# Values estimated by a neural network

* Y-doped Ir at 900 K: ML-r²SCAN free energy of segregation to grain boundaries -1.43 eV
* a-Hf0.63In0.37O1.815: ML-r²SCAN+rVV10 (remark: a learned potential made the glass) Young's modulus 131 GPa
* monoclinic NiCo5O12 (P2/m, #10): ML-r²SCAN+U (remark: without LO-TO splitting) top optical phonon 650 cm⁻¹
* monoclinic Ac6PS4 (C2/c, #15): ML-r²SCAN+rVV10 energy of formation -2.03 eV per atom
* hexagonal KSrCl3 (21-30) (P6_3/mmc, #194), from the bulk band edges: ML-r²SCAN+U+rVV10 ionization potential 6.81 eV
* triclinic Ga31SbO48 (P1, #1): ML-HSE06 predicted band gap 2.14 eV
* monolayer SnSe on Cu(110): ML-r²SCAN+rVV10 unrelaxed work of separation 1.56 J/m²
* Sc4SeS6 (P6mm): ML-r²SCAN electronic permittivity 7.82
* KVPO5 (P1): ML-r²SCAN and PBEsol+U static permittivity 10.9
* Fm-3m CaF2(111)/P-4m2 InGaSb2(100) [zincblende (110)] junction: ML-r²SCAN+rVV10 with HSE06 band edges valence offset (film less substrate) -5.87 eV
* orthorhombic NaPO3 (Pbcm, #57), temperature: 300: ML-r²SCAN+rVV10 mean lattice thermal conductivity with one isotope of each element at 300 K by the Boltzmann equation in r2SCAN 1.80 W/(m K)
* Ta3Re–SiO2 interface: ML-r²SCAN (remark: a learned potential made the glass) unrelaxed work of separation 2.50 J/m²
* trigonal Sc2C (P-31m, #162), point defect V_{C}^{0}, C-rich: ML-r²SCAN defect formation energy 1.97 eV
* In0.25Ga0.75Sb/MgSe on InP(001): ML-HSE06 with spin–orbit coupling (remark: this method failed a lab check) hole barrier from the first layer into the second 2.54 eV
* monoclinic MgCd3I3O (Cm, #8): ML-r²SCAN bulk modulus 18.8 GPa
* tetragonal Sn (I4_1/amd, #141), single zinc impurity atom: ML-r²SCAN heat of solution from its element 0.35 eV
* tetragonal Ag2UCl6 (P4_2/mnm, #136): ML-HSE06 predicted band gap 2.94 eV
* largely disordered AlY–HfO2 interface: ML-r²SCAN (remark: a learned potential made the glass; this method failed a lab check) effective work function 3.35 eV
* orthorhombic V2Zn2Ga (Cmcm, #63): ML-r²SCAN plasma frequency 3.20 eV
* a-B0.36Si0.34Ca0.18Y0.12O1.58: ML-r²SCAN (remark: a learned potential made the glass) static dielectric constant 7.13
* I4/mmm Ba2ZrO4(110) on Fm-3m LaN(100): ML-r²SCAN+rVV10 (remark: this method failed a lab check) work of separation 0.92 J/m²
* LiNi3O6 (C2/m): ML-r²SCAN static permittivity 12.7
* Bi3ON (R-3), (0001) surface: ML-r²SCAN work function 3.82 eV
* cubic InP (F-43m, #216), point defect Mg_{In}, optimal growth conditions for forming the defect: ML-r²SCAN+rVV10 with HSE06 band edges (remark: further charges may be stable) formation energy with Fermi level in mid gap 0.46 eV
* monoclinic Ba2AlVO6 (P2_1/c, #14): ML-r²SCAN predicted band gap 1.87 eV
* cubic ordered Sn0.125Ge0.875 (P-43m, #215), germanium vacancy migration, path: the easiest: ML-r²SCAN on a learned potential's paths migration barrier 0.65 eV
* triclinic Ta5O9 (P-1, #2): ML-r²SCAN predicted band gap 0.00 eV
* triclinic C9H18BeN3OS2 (P-1, #2): ML-HSE06 predicted band gap 4.16 eV
* La5Cu2Bi (I4/mcm), (001) surface: ML-r²SCAN adsorption energy of NH3 by r2SCAN -0.87 eV
* a-Ga0.04Ge0.13Sb0.08Te0.75: an ML model of a learned potential density 5.58 g/cm³
* zircon-structured HfSiO4(101) with a Sb(0001) overlayer: ML-r²SCAN+rVV10 with HSE06 band edges electron barrier 4.47 eV
* TlCaAgSnS4 (I-4): ML-r²SCAN+rVV10 energy of formation -0.87 eV per atom